Formula & Functional & Remark & Estimated Tauc gap [eV] \\
\hline
amorphous Hf52Al28La15H5 oxide & ML-r²SCAN with HSE06's shift & a learned potential made the glass; this method failed a lab check & 5.7 \\
melt-quenched amorphous B0.84Ti0.16OxNy (N/(N+O) = 0.26) & ML-r²SCAN with HSE06's shift & a learned potential made the glass; this method failed a lab check & 3.9 \\